Machine-learning estimates, not calculations

Q: What does surrogate r2SCAN+rVV10 give for Ni2In3(0001) (P-3m1) with a NbGe2(0001) (P6_222) overlayer?
A: The work of separation W_sep is 2.01 J m⁻².